These calculated values have been blurred a little, so none is exact

* ZrSiO4, 0 state of Ge(i), zircon-type: approximate r2SCAN diffusion barrier (along [0 0 1]) 0.15 eV
* ZnTe, Co interstitial with charge +1, zinc-blende, unpaired electrons: 2: approximate HSE06 (remark: The search reached its limit of time before it had tried every likely hop, so a lower path is likelier than usual) long-range migration barrier (in all three dimensions) 0.48 eV